Surrogate-model predictions

Si-I, F_i-Fe_i complex
functional: estimated HSE06
energy gain upon F_i(+1) + Fe_i(+1) → F_i–Fe_i(+2): -0.18 eV

hafnon, HfSiO4, Zr atom occupying a Hf site beside C substituting for Hf
functional: ML-estimated HSE06
binding energy for E_F pinned at the conduction band's bottom: -0.27 eV

MgO (Fm-3m), Hf on the Mg sublattice paired with the S_O substitutional defect at nearest-neighbour distance
functional: ML-estimated HSE06
binding energy when E_F lies at the valence band's top: -1.24 eV

c-BN, pair made of a N interstitial and an interstitial vanadium atom
functional: ML-predicted HSE06
binding energy (N_i⁻ + vanadium_i⁰ → (N_i-vanadium_i)⁻, positive means attraction): 2.35 eV

InGaZnO4 (P2/m), Hf_Ga-W_Zn complex, an ordered alloy
functional: ML-predicted HSE06
binding energy (positive if they attract) (between neutral defects): -0.11 eV

α-quartz SiO2, Ga_Si-Se_O pair
functional: ML-predicted HSE06
pair binding energy at total charge -1: 0.52 eV

rutile SnO2, C occupying one O site immediately neighbouring Ba occupying one Sn site
functional: estimated HSE06
energy lowering upon pairing, Ba_Sn(0) + C_O(+4) → Ba_Sn–C_O(+4): 5.48 eV

C (Fd-3m), Se on the C sublattice in the first coordination shell of a vacancy left by a missing C atom
functional: ML-estimated HSE06
binding energy at E_F = the valence band's top: 4.41 eV

3C-SiC, first-neighbour pair formed by a single S atom replacing C and one Be atom in place of a host Si atom
functional: surrogate HSE06
binding energy for E_F pinned at mid-gap: 3.03 eV

wurtzite GaN (P63mc), Hf_Ga-Co_i complex
functional: ML-HSE06
binding energy of the pair in charge state +2: -0.36 eV

monoclinic Ga2O3, As-on-O substitution and a single Na interstitial side by side
functional: ML-estimated HSE06
binding energy (positive if they attract) (between neutral defects): 2.13 eV

tetragonal SrTiO3, one Ta atom in place of a host Ti atom directly beside B substituting for Ti
functional: surrogate HSE06
stabilization energy of the pair in B_Ti(+1) + Ta_Ti(+1) → B_Ti–Ta_Ti(+2): 0.04 eV

CuAu-type InGaAs2, complex of the Ag-on-In substitution and the Ti-on-In substitution at nearest-neighbour separation, an ordered alloy
functional: ML-HSE06
binding energy (positive if they attract) (Fermi level at mid-gap): 0.48 eV

HfZrO4 (Pc), Sb in place of one Zr atom beside Li substituting for Zr, an ordered alloy
functional: ML-estimated HSE06
energy released by the reaction Li_Zr(0) + Sb_Zr(+1) → Li_Zr–Sb_Zr(+1): 0.35 eV

wurtzite ZnO (P63mc), complex of an extra, interstitial Li atom and an extra, interstitial N atom
functional: surrogate HSE06
charge-conserving binding energy for Li_i(+1) + N_i(0) → Li_i–N_i(+1): 0.39 eV

monoclinic ZrO2, substitutional O on the Zr site immediately neighbouring Al at a site normally held by Zr
functional: ML-HSE06
binding energy of the complex formed via Al_Zr(-1) + O_Zr(-2) → Al_Zr–O_Zr(-3): 0.35 eV

HfO2 (Pca21), single Lu atom replacing Hf as a nearest neighbour of the Si_Hf substitutional defect
functional: estimated HSE06
binding energy of the -3 complex: -0.1 eV

zinc-blende InP (F-43m), Li on In's site next to interstitial vanadium (V, which isn't a vacancy)
functional: ML-HSE06
association energy (neutral defects, energy cost of separating the pair): 3.42 eV

zinc-blende BAs, complex of a Cr atom at an interstitial site and a F interstitial
functional: surrogate HSE06
binding energy (positive if they attract) (Fermi level at the conduction band's bottom): 0.49 eV

zinc-blende CdTe, I substituting for Te with the Sn-on-Cd substitution as its nearest neighbour
functional: ML-HSE06
association energy for I_Te(+1) + Sn_Cd(0) → I_Te–Sn_Cd(+1): 0.41 eV

zinc-blende GaP, O_P-Sc_Ga pair
functional: ML-HSE06
fixed-charge binding energy (q = -1): 0.88 eV

germanium, Mg-on-Ge substitution immediately neighbouring the F_i defect
functional: ML-HSE06
fixed-charge binding energy (q = -1): 1.31 eV

anatase TiO2, complex of substitutional Li on the Ti site and Al at a site normally held by Ti at nearest-neighbour separation
functional: estimated HSE06
complex binding energy for total charge +1: 0.75 eV

α-Al2O3, As on the Al site paired with a Re atom occupying an Al site
functional: surrogate HSE06
charge-conserving binding energy for As_Al(-2) + Re_Al(-2) → As_Al–Re_Al(-4): 0.17 eV